Estimates, from a fitted model

Columns: ML-estimated linear coefficient of thermal expansion [10⁻⁶ K⁻¹]; ML-estimated volume per atom [Å³ per atom]; ML-estimated formation enthalpy [eV/at.]
YbSi6 7.9 18.45 -0.19
SrNi2FeP3O12 7.9 11.55 -2.4
Ti3Ce2Si4 10.8 18.87 -0.8
Na0.98Fe0.89Co0.11O2 10.6 12.07 -1.8
Bi3Br2F16 27.2 16.33 -1.6
AgFeSrF6 14.7 14.41 -2.8
LaHS 12.8 18.64 -1.8
Cl5V 31.0 26.2 -1.1